Rough figures, taken from calculations and perturbed at random.

Method: approximate r2SCAN+rVV10 with HSE06 band edges; property: valence band lineup (bottom layer measured from the top layer); structure: a PtS2/MoS2 heterobilayer (remark: this method failed a lab check: barrier for holes); value: 1.1 eV.
Approximate DFT-r2SCAN E(Si site, 5th atomic layer of Si) − E(main interface site) for Te_Ge or Te_Si at the Ge/Si(110) interface (1.59×10¹⁴ per cm²): about 0.1 eV.
The approximate r2SCAN+rVV10 with HSE06 band edges valence band lineup (film measured from the substrate) for Cu2HgSiS4 (110) (Pmn2_1)/BaAu2O4 (100) (I4_1/a) is about 1.13 eV.
Note on vacancy-assisted diffusion of substitutional C on O sites in rutile GeO2 (net charge 0, unpaired electrons: 2) (remark: In HSE06 the form with 0 unpaired electrons is 0.08 eV lower, and its own barrier is 2.84 eV): 3D migration barrier with approximate DFT-r2SCAN is 2.64 eV.
The approximate HSE06 + spin-orbit coupling result for the valence band lineup (first layer measured from the second layer) of the junction between GaAs1−xPx (x = 0.125) and GaAs (substrate: GaAs0.875P0.125(001)) is -0.01 eV.
Approximate r2SCAN+rVV10 with HSE06 band edges predicts the conduction band lineup (film measured from the substrate) for Al4CO4 (010) (Cmc2_1)/LaCrO3 (110) (Pnma) to be 0.2 eV.
With the approximate DFT-r2SCAN functional, the (0/−2) transition level above the valence band for F on O's site next to N on O's site in hexagonal La2O3 (P-3m1) works out to 3.93 eV.
